Surrogate-model predictions

Crystal; Method; Remark; Result
rhombohedral Bi2Te2Se(0001) with a tetragonal MoSi2(110) overlayer; estimated r2SCAN+rVV10; this method failed a lab check: work of separation; separation work 1.37 J/m2
perovskite LaRhO3(001) with a tetragonal AlGaAs2(100) [zincblende (110)] overlayer; estimated r2SCAN+rVV10; -; separation work 2.54 J/m2
P6/mmm LaGa2(10-11) on P-3m1 Cs2PtC2(10-10); estimated r2SCAN+rVV10; this method failed a lab check: work of separation; separation work 0.45 J/m2
tetragonal K2HgO2(001) with a rutile IrO2(110) overlayer; estimated r2SCAN+rVV10; this method failed a lab check: work of separation; separation work 0.66 J/m2
trigonal MgO2H2(0001) with a cubic Yb(111) overlayer; estimated r2SCAN+rVV10; this method failed a lab check: work of separation; separation work 0.46 J/m2
I4/mmm Pt2Si(100) on Pbca PdSe2(001); estimated r2SCAN+rVV10; this method failed a lab check: work of separation; separation work 1.06 J/m2
half-Heusler ZrCoBi(110) with a delafossite PtCoO2(01-12) overlayer; estimated r2SCAN+rVV10; this method failed a lab check: work of separation; separation work 2.91 J/m2
monoclinic YTaO4(001) with a monoclinic LaTaO4(100) overlayer; estimated r2SCAN+rVV10; -; separation work 1.04 J/m2
P4/mmm NbIr(100) on P6/mmm YCu5(0001); estimated r2SCAN+rVV10; -; separation work 4.13 J/m2
trirutile MgTa2O6(100) with a bcc Na(100) overlayer; estimated r2SCAN+rVV10; this method failed a lab check: work of separation; separation work 0.8 J/m2
fluorite-type NiSi2(110) with a L12 NbIr3(110) overlayer; estimated r2SCAN+rVV10; -; separation work 4.94 J/m2
CsCl-type NdHg(111) with a fcc Rh(111) overlayer; estimated r2SCAN+rVV10; -; separation work 3.57 J/m2
cubic LuPd(100) with a cubic Ca(111) overlayer; estimated r2SCAN+rVV10; -; separation work 2.43 J/m2
TiSi2(001) [Cmcm] with a hexagonal NiSb(10-11) overlayer; estimated r2SCAN+rVV10; -; separation work 2.87 J/m2
monoclinic ZrS3(001) with a hexagonal ZnO(11-20) overlayer; estimated r2SCAN+rVV10; -; separation work 0.37 J/m2
Au(111) on top of Ti5Si3(10−10); estimated r2SCAN+rVV10; this method has passed no lab check, and failed one on pairs that react; ideal work of separation (W_sep) 2.97 J/m2
tetragonal TeO2(110) with a hexagonal CuS(0001) overlayer; estimated r2SCAN+rVV10; this method failed a lab check: work of separation; separation work 0.64 J/m2
La(001) on top of β-gallia-type Ga2O3(100); estimated r2SCAN+rVV10; this method failed a lab check: a work of adhesion's change between two substrates; ideal work of separation (W_sep) 1.61 J/m2
CsCl-type ThTe(110) with a L21 Co2FeAl(100) overlayer; estimated r2SCAN+rVV10; -; separation work 3.34 J/m2
tetragonal Tb2O2Te(103) with a L12 CuAu3(110) overlayer; estimated r2SCAN+rVV10; this method failed a lab check: work of separation; separation work 1.43 J/m2
Ibam V6Si5(110) on I-42d CuBS2(103); estimated r2SCAN+rVV10; this method failed a lab check: work of separation; separation work 2.3 J/m2
Pm-3m TmIn3(110) on Pnma Pt2Ge3(100); estimated r2SCAN+rVV10; -; separation work 2.52 J/m2
L12 HfIr3(100) with a bcc Li(100) overlayer; estimated r2SCAN+rVV10; -; separation work 3.57 J/m2
orthorhombic Pd3B(001) with a cubic TiN(100) overlayer; estimated r2SCAN+rVV10; -; separation work 2.07 J/m2